Typical ML-estimated Debye temperature of MgGa0.02B1.98: 991 kelvins

The ML-estimated Debye temperature Θ_D of orthorhombic Ho2 O3 Rb1 [Cmcm], for what it's worth, is 264 K.

The ML-estimated Debye characteristic temperature shown by cubic Mo7 Ta3 (I-43m) is 345 K.

pretty sure the ML-estimated Debye temperature Θ_D of Zr2Ni0.9Fe0.1 is 210 kelvin

tetragonal As1 Er1 O1 Te1 [P4/nmm] is characterized by a room-temperature ML-estimated Debye temperature θ_D of 214 K.

-- ML-estimated Debye temperature of Mn0.17Cd0.83Se is 177 kelvins

The ML-estimated Debye temperature of V0.75Nb0.25 equals 277 kelvins.

In addition, the ML-estimated Debye characteristic temperature of Gd2 O4 Zn1 is 334 kelvins.

A: Ag1 As2 Ca2 Mn2 O2 has an ML-estimated Debye θ of 330 kelvins.

Among its properties, CdGa2 has an ML-estimated Debye temperature θ_D of 331 kelvin.

Room-temperature ML-estimated θ_D of Zr0.5Tm0.5: 220 K